These calculated values have been blurred a little, so none is exact

## HfZrO4 (space group Pc), Si substitutional on Hf complexed with a Mg substitutional on Hf, alloy in an ordered configuration
approximate HSE06 results
remark: the host may rearrange around Mg_Hf–Si_Hf(0)
binding energy E_b for Mg_Hf^{-1} + Si_Hf^{+1} ⇌ (Mg_Hf-Si_Hf)^{0} (energy cost of separating the pair): 1.74 eV

## α-Al2O3 (space group R-3c), Zr substitutional on Al complexed with a C substitutional on Al
approximate HSE06 results
remark: C_Al–Zr_Al(-2) has rearranged away from the named sites; the host may rearrange around C_Al–Zr_Al(-2); the host may rearrange around C_Al(-3)
binding energy E_b for C_Al^{-3} + Zr_Al^{+1} ⇌ (C_Al-Zr_Al)^{-2} (energy cost of separating the pair): 2.72 eV

## bixbyite In2O3, O-site vacancy complexed with a Zn substitutional on In
approximate HSE06 results
binding energy E_b for Zn_In^{-1} + V_O^{+2} ⇌ (Zn_In-V_O)^{+1} (energy cost of separating the pair): 1.38 eV

## c-BN, N-site vacancy complexed with a Mg substitutional on B
approximate HSE06 results
remark: v_N can rearrange into a lower defect
binding energy E_b for Mg_B^{-1} + V_N^{0} ⇌ (Mg_B-V_N)^{-1} (energy cost of separating the pair): 3.44 eV

## monoclinic Ga2O3, Hf substitutional on Ga complexed with a Cl substitutional on O
approximate HSE06 results
binding energy E_b for neutral pair from neutral constituents (energy cost of separating the pair): -1 eV

## monoclinic HfO2 (space group P2_1/c), F interstitial complexed with a Si substitutional on Hf
approximate HSE06 results
remark: the host may rearrange around Si_Hf–F_i(0); Si_Hf–F_i can rearrange into a lower defect; the host may rearrange around F_i(0); F_i can rearrange into a lower defect
binding energy E_b for Si_Hf^{0} + F_i^{0} ⇌ (Si_Hf-F_i)^{0} (energy cost of separating the pair): 0.93 eV

## zircon-type ZrSiO4, Si-site vacancy complexed with a F substitutional on O
approximate HSE06 results
remark: F_O–v_Si can rearrange into a lower defect; v_Si can rearrange into a lower defect
binding energy E_b for F_O^{+1} + V_Si^{-4} ⇌ (F_O-V_Si)^{-3} (energy cost of separating the pair): 3.54 eV

## monoclinic ZrO2 (space group P2_1/c), O-site vacancy complexed with a La substitutional on Zr
approximate HSE06 results
binding energy E_b for La_Zr^{-1} + V_O^{-1} ⇌ (La_Zr-V_O)^{-2} (energy cost of separating the pair): 0.43 eV

## CuAu-I ordered InGaAs2, In-site vacancy complexed with a Si substitutional on Ga, alloy in an ordered configuration
approximate HSE06 results
remark: Si_Ga–v_In can rearrange into a lower defect; v_In can rearrange into a lower defect
binding energy E_b for Fermi energy at the valence band edge (energy cost of separating the pair): 0.28 eV

## wurtzite GaN (space group P63mc), C on N's site next to interstitial Ga
approximate HSE06 results
binding energy E_b for Fermi energy at the conduction band edge (energy cost of separating the pair): 1.73 eV

## zinc-blende SiGe, H interstitial complexed with a B substitutional on Ge, alloy in an ordered configuration
approximate HSE06 results
binding energy E_b for B_Ge^{-1} + H_i^{+1} ⇌ (B_Ge-H_i)^{0} (energy cost of separating the pair): 0.79 eV

## 4H-SiC (space group P6_3mc), P substitutional on Si complexed with C on the Si site
approximate HSE06 results
binding energy E_b for C_Si^{0} + P_Si^{+1} + 2 e⁻ ⇌ (C_Si-P_Si)^{-1} (energy cost of separating the pair): 0.23 eV